1. Ga5Ag4Al (P1, triclinic): ML-r2SCAN bulk modulus divided by modulus of rigidity 3.74
2. Y3Tl5 (Cmcm, orthorhombic): ML-r2SCAN bulk modulus divided by modulus of rigidity 2.64